# Machine-learning estimates for known or invented materials

Crystal; Symmetry; System; Functional; Remark; Result
Co(0001) on top of Ti-terminated Ti2GaC(0001); -; -; ML-r²SCAN+rVV10; this method failed a lab check; separation work 5.1 J/m2
CaP2; P21/c; (010) surface; ML-r²SCAN+rVV10; -; γ_surf 0.8 J/m2